Surrogate-model predictions:

[ML-DFT-r2SCAN] rhombohedral magnesium silicon nitride (MgSiN2) [#166], (01-12) surface plane: surface energy = 1.43 J/m²
[ML-r2SCAN with HSE06 band edges] hexagonal zinc(II) sulfide (ZnS) [#186], As-on-S substitution, at the defect's most favorable μ limit (remark: further charges may be stable): formation energy with Fermi level in mid gap = 0.66 eV
[ML-r2SCAN+rVV10] monoclinic zinc aluminum sulfide (ZnAl2S4) [#9], (150) surface plane: surface energy = 0.77 J/m²
[an ML model of the study of adsorption in HSE06+D4 (starting from r2SCAN's structures)] ScCe7Sb2 [I4/mmm], (001) surface: adsorption energy of H by HSE06+D4 = -0.87 eV
[ML-r2SCAN with HSE06 band edges] Pt2Ge/diamond(100) Schottky junction (remark: this method failed a lab check): electron barrier = 4.59 eV
[ML-DFT-r2SCAN] LiPtAsS2 [P21], (101) surface: ionization potential = 5.25 eV
[ML-DFT-r2SCAN] rhombohedral SrGa3(BO3)4 [#155]: energy of formation = -2.41 eV per atom
[ML-DFT-r2SCAN] amorphous Si84La16 oxynitride with 6% N (remark: a learned potential made the glass): formation energy = -2.90 eV/atom
[ML-DFT-r2SCAN] LaGaO3 [C2/c]: static permittivity = 15.3
[ML-DFT-r2SCAN] crystalline Ni3Ti/Al2O3 (remark: a learned potential made the glass; this method failed a lab check): effective work function = 4.25 eV
[ML-DFT-r2SCAN] Sn3W [P-62m]: shear modulus = 41.6 GPa
[ML-DFT-r2SCAN] LaScRh2Ge2 [P-3m1], (01-13) surface: surface energy = 1.29 J/m²
[ML-DFT-r2SCAN] monoclinic Na4IrO5 [#4]: mean electron mass = 17.7 electron masses
[ML-DFT-HSE06] Sr3AlSb3 [Cmce], Co on Al's site (remark: further charges may be stable): transition level above valence band (0/-1) = 0.14 eV
[ML-r2SCAN+rVV10] Ti(10-10) (P63/mmc)/KN3(101) (I4/mcm) stack (remark: this method failed a lab check): work of separation = 3.00 J/m²
[ML-DFT-r2SCAN] orthorhombic Y4AlC2 [#63]: plasma energy in r2SCAN = 2.20 eV